| Crystal | Method | Remark | Result |
|---|---|---|---|
| Ba3Nb2O8 (01-15)/TmN (100) stack | ML-r2SCAN+rVV10 with HSE06 band edges | 4f levels left out | valence-band offset (Ba3Nb2O8 minus TmN) -3.7 eV |
| HfPdSn (100)/BaZnO2 (01-12) stack | ML-r2SCAN+rVV10 with HSE06 band edges | - | valence-band offset (HfPdSn minus BaZnO2) 2.7 eV |